Rough figures, taken from calculations and perturbed at random

Formula & Space group & Case & Theory & Remark & Result \\
\hline
HfO2 (hafnium oxide) & Pca21 & fluorine substitutional on oxygen adjacent to a hafnium-site vacancy (F_{O}–V_{Hf}) & approximate HSE06 & F_O–v_Hf can rearrange into a lower defect & transition level ε(3-/-) measured from the VBM 1.95 eV \\
hafnon (hafnium silicate) & - & oxygen-site vacancy adjacent to a silicon-site vacancy (V_{O}–V_{Si}) & approximate HSE06 & v_O–v_Si(+2) can rearrange into a lower defect; the host may rearrange around v_O–v_Si(+2); the host may rearrange around v_O–v_Si(+1); v_O–v_Si can rearrange into a lower defect & transition level ε(+/2+) measured from the VBM 1.06 eV \\
4H-silicon carbide & P63mc & scandium substitutional on silicon adjacent to a silicon-site vacancy (Sc_{Si}–V_{Si}) & approximate HSE06 & Sc_Si–v_Si(-2) can rearrange into a lower defect; Sc_Si–v_Si(-3) can rearrange into a lower defect; Sc_Si–v_Si can rearrange into a lower defect & transition level ε(3-/2-) measured from the VBM 2.62 eV \\
hexagonal lanthanum oxide & - & fluorine substitutional on oxygen adjacent to a nitrogen substitutional on oxygen (F_{O}–N_{O}) & approximate HSE06 & F_O–N_O(+1) is lower with its parts further apart & transition level ε(0/+) measured from the VBM 2.21 eV \\
monoclinic zirconia & - & fluorine substitutional on oxygen adjacent to a gallium substitutional on zirconium (F_{O}–Ga_{Zr}) & approximate HSE06 & - & transition level ε(0/+) measured from the VBM 0.68 eV \\
α-alumina & R-3c & carbon substitutional on aluminum adjacent to a zinc substitutional on aluminum (C_{Al}–Zn_{Al}) & approximate HSE06 & - & transition level ε(+/2+) measured from the VBM 0.45 eV \\
wurtzite gallium nitride & - & boron substitutional on gallium (B_{Ga}) & approximate HSE06 & - & transition level ε(0/+) measured from the VBM -0.01 eV \\
wurtzite aluminum nitride & P63mc & magnesium substitutional on aluminum adjacent to a nitrogen-site vacancy (Mg_{Al}–V_{N}) & approximate HSE06 & - & transition level ε(+/2+) measured from the VBM 1.94 eV \\
quartz (silica) & P3221 & germanium substitutional on silicon adjacent to a nitrogen substitutional on oxygen (Ge_{Si}–N_{O}) & approximate HSE06 & - & transition level ε(0/+) measured from the VBM 0.65 eV \\
β-silicon nitride & - & aluminum substitutional on silicon adjacent to a germanium substitutional on silicon (Al_{Si}–Ge_{Si}) & approximate HSE06 & - & transition level ε(-/0) measured from the VBM 0.76 eV \\
zinc-blende SiGe & - & interstitial fluorine atom adjacent to an interstitial oxygen atom (F_{i}–O_{i}), alloy in an ordered configuration & approximate HSE06 & - & transition level ε(-/+) measured from the VBM 0.4 eV \\
diamond-cubic germanium & Fd-3m & substitutional arsenic dopant adjacent to a lattice vacancy (As_{Ge}–V_{Ge}) & approximate HSE06 & - & transition level ε(2-/-) measured from the VBM 0.41 eV \\
2H-tungsten diselenide & - & nitrogen substitutional on selenium adjacent to a nitrogen substitutional on selenium (N_{Se}–N_{Se}) & approximate HSE06 & N_Se–N_Se(-1) has its parts in two layers; N_Se–N_Se(-2) has its parts in two layers & transition level ε(2-/-) measured from the VBM 0.36 eV \\
cubic Y2O3 & Ia-3 & Ca on Y's site next to a vacancy of O & approximate HSE06 & at or just beyond a band edge in HSE06 & transition level ε(2-/-) measured from the VBM 5.72 eV \\
wurtzite zinc oxide & P63mc & silver substitutional on zinc adjacent to a nitrogen substitutional on oxygen (Ag_{Zn}–N_{O}) & approximate HSE06 & at or just beyond a band edge in HSE06 & transition level ε(2-/-) measured from the VBM 2.54 eV \\
InGaZnO4 (IGZO) & P2/m & tungsten substitutional on indium adjacent to a zinc-site vacancy (W_{In}–V_{Zn}), alloy in an ordered configuration & approximate HSE06 & - & transition level ε(0/+) measured from the VBM 2.59 eV \\
bixbyite indium oxide & - & magnesium substitutional on indium adjacent to an indium-site vacancy (Mg_{In}–V_{In}) & approximate HSE06 & - & transition level ε(-/0) measured from the VBM 1.45 eV \\